Predictions of a model fitted to DFT for known or invented materials.

At the ML-DFT-r2SCAN level, a dilute Ir solute in Ni (space group Im-3m) shows a heat of solution from its element of 0.19 eV.
At the ML-DFT-r2SCAN level, a dilute Mg solute in Nb (space group Im-3m) shows a heat of solution from its element of 0.73 eV.
At the ML-r2SCAN+rVV10 level, an isolated Sb solute atom in hexagonal C (space group P63/mmc) shows a heat of solution from its element of 7.29 eV.
According to ML-DFT-r2SCAN, an isolated Al solute atom in cubic Pd (space group Fm-3m) has a heat of solution from its element of -2.68 eV.
At the ML-DFT-r2SCAN level, an isolated Ir solute atom in bcc Ta shows a heat of solution from its element of -1.91 eV.
At the ML-DFT-r2SCAN level, an isolated F solute atom in cubic Mn (space group Fm-3m) shows a heat of solution from its element of -1.09 eV.
According to ML-DFT-r2SCAN, a dilute Co solute in Hf (space group P63/mmc) has a heat of solution from its element of 1.07 eV.
At the ML-DFT-r2SCAN level, a dilute Ge solute in Co (space group Fm-3m) shows a heat of solution from its element of -0.37 eV.